Compound, Symmetry, Theory, Reflectivity for light of wavelength 633 nm [%]
Y12GaSi2Se8S, P1, ML-r²SCAN, 29.1
BaCuSnGe, P4/nmm, ML-r2SCAN+rVV10, 56.7
Ca4Ti8PdPt, Cmme, ML-r²SCAN, 55.9
LaZnAg2, Cmcm, ML-r²SCAN, 65.2